{"formula": "Ca2Ru2SnSi", "sg": "P4mm", "xc": "ML-r2SCAN", "imaginary dielectric function ε_2 (interband only) at 5 eV": 6.99}
{"formula": "LaNiRhAl2", "sg": "I-4m2", "xc": "ML-r2SCAN", "imaginary dielectric function ε_2 (interband only) at 5 eV": 6.24}
{"formula": "Pt3Cu", "sg": "P21/m", "xc": "ML-r2SCAN", "imaginary dielectric function ε_2 (interband only) at 5 eV": 4.94}
{"formula": "Y3Lu9Pt6W", "sg": "Pm", "xc": "ML-r2SCAN", "imaginary dielectric function ε_2 (interband only) at 5 eV": 7.78}
{"formula": "La4Sb2PTe", "sg": "P2/m", "xc": "ML-r2SCAN+rVV10", "imaginary dielectric function ε_2 (interband only) at 5 eV": 8.8}
{"formula": "Ca2Ag2Ge", "sg": "C2/m", "xc": "ML-r2SCAN", "imaginary dielectric function ε_2 (interband only) at 5 eV": 4.64}
{"formula": "Au2NbAl", "sg": "P4/mmm", "xc": "ML-r2SCAN", "imaginary dielectric function ε_2 (interband only) at 5 eV": 8.22}
{"formula": "MgIr2B2", "sg": "Fddd", "xc": "ML-r2SCAN", "imaginary dielectric function ε_2 (interband only) at 5 eV": 8.8}
{"formula": "Ca2Nb2Si2Hg7Mo", "sg": "Cm", "xc": "ML-r2SCAN", "imaginary dielectric function ε_2 (interband only) at 5 eV": 7.23}
{"formula": "Zr7Ni2Pd2", "sg": "Pm", "xc": "ML-r2SCAN", "imaginary dielectric function ε_2 (interband only) at 5 eV": 9.0}
{"formula": "Sc18MnGe6P4S10", "sg": "Cmc21", "xc": "ML-r2SCAN", "imaginary dielectric function ε_2 (interband only) at 5 eV": 7.78}
{"formula": "PTa", "sg": "P4/nmm", "xc": "ML-r2SCAN", "imaginary dielectric function ε_2 (interband only) at 5 eV": 12.7}